Surrogate-model predictions

{"compound": "zinc-blende AlAs", "system": "B_Al–V_Al complex, q = -3", "method": "ML-predicted r2SCAN", "diffusion barrier [eV]": 2.12}
{"compound": "rhombohedral YOF", "system": "interstitial N atom [-1]", "method": "ML-predicted r2SCAN", "hopping barrier for long-range diffusion [eV]": 1.49}
{"compound": "cubic BN", "system": "Br on interstitial sites carrying total charge -1", "method": "ML-r2SCAN", "migration barrier [eV]": 2.43}
{"compound": "ZnTe", "system": "-1 state of Ta interstitial, zinc-blende", "method": "surrogate HSE06", "migration barrier [eV]": 1.49}